Surrogate-model predictions

When a hexagonal Ru(0001)/rhombohedral RbLuO$_2$(0001) junction is calculated with ML-predicted r²SCAN+rVV10 (remark: this method failed a lab check: work of separation), the work of separation per unit area is 0.54 J m⁻².